Machine-learning estimates, not calculations

ML-estimated HSE06 run on SiC [No. 186], vacancy-assisted diffusion of substitutional oxygen on silicon sites, 4H, +2 charge state finished: migration barrier = 6.25 eV
ML-HSE06 run on hexagonal GaN, carbon-on-gallium substitution next to a manganese interstitial defect (C_Ga–Mn_i) (remark: shallow levels aren't counted) finished: (3+/2+) thermodynamic transition level above the valence band edge = 0.85 eV
surrogate HSE06 run on alpha-Al2O3, iron-on-aluminum substitution next to a nickel interstitial defect (Fe_Al–Ni_i) finished: E_bind (isolated defects minus complex) for E_F at the CBM = 0.98 eV
estimated HSE06 run on zinc-blende GaP [F-43m], Cu on Ga's site next to a vacancy of Ga finished: E_bind (isolated defects minus complex) for (Cu_Ga–V_Ga)′′′′ formed from Cu_Ga′′ + V_Ga′′ = -0.88 eV
surrogate HSE06 run on monoclinic HfO2 [No. 14], iron-on-hafnium substitution next to a lutetium-on-hafnium substitution (Fe_Hf–Lu_Hf) finished: E_bind (isolated defects minus complex) for E_F at the CBM = -0.36 eV
surrogate HSE06 run on cubic Y2O3 [Ia-3], F on O's site next to S on O's site (remark: shallow levels aren't counted) finished: (3+/+) thermodynamic transition level above the valence band edge = 1.46 eV
ML-estimated HSE06 run on ZnTe [No. 216], diffusion of interstitial tungsten, zinc-blende, +2 charge state finished: migration barrier = 1.21 eV
ML-estimated HSE06 run on β-Ga2O3, carbon-on-oxygen substitution next to a copper interstitial defect (C_O–Cu_i) finished: E_bind (isolated defects minus complex) for E_F at the CBM = 1.96 eV
estimated HSE06 run on β-Si3N4, carbon-on-silicon substitution next to a zirconium-on-silicon substitution (C_Si–Zr_Si) finished: E_bind (isolated defects minus complex) for (C_Si–Zr_Si)′ formed from C_Si′ + Zr_Si× = 1.49 eV
surrogate HSE06 run on diamond (C), substitutional arsenic next to a manganese interstitial defect (As_C–Mn_i) finished: E_bind (isolated defects minus complex) for (As_C–Mn_i)•• formed from As_C• + Mn_i• = -0.65 eV
ML-HSE06 run on Ge [No. 227], vacancy-assisted diffusion of substitutional silicon on germanium sites, diamond-cubic, +1 charge state finished: migration barrier = 1.21 eV
estimated HSE06 run on monoclinic ZrO2 [P21/c], Li on Zr's site next to P on O's site (remark: shallow levels aren't counted) finished: (2-/4-) thermodynamic transition level above the valence band edge = 3.52 eV
ML-HSE06 run on alpha-quartz GeO2 [No. 152], sodium-on-germanium substitution next to a strontium-on-germanium substitution (Na_Ge–Sr_Ge) (remark: shallow levels aren't counted) finished: (-/2-) thermodynamic transition level below the conduction band edge = 1.96 eV
ML-estimated HSE06 run on Cu2O [No. 224], diffusion of interstitial germanium, cuprite, neutral finished: migration barrier = 0.46 eV
surrogate HSE06 run on wurtzite BeO [P63mc], Cl on O's site next to Ta on Be's site finished: E_bind (isolated defects minus complex) for (Cl_O–Ta_Be)•••• formed from Cl_O• + Ta_Be••• = -1.82 eV
surrogate HSE06 run on wurtzite ZnO [P63mc], Cl on O's site next to Si on O's site finished: E_bind (isolated defects minus complex) for (Cl_O–Si_O)• formed from Cl_O• + Si_O× = 0.17 eV